Estimated by a model fitted to DFT

zinc-blende InP, Nb at a site normally held by In and Sn substituting for In side by side
functional: ML-HSE06
remark: shallow levels aren't counted
+2/+1 ionization level above the VBM: 0.72 eV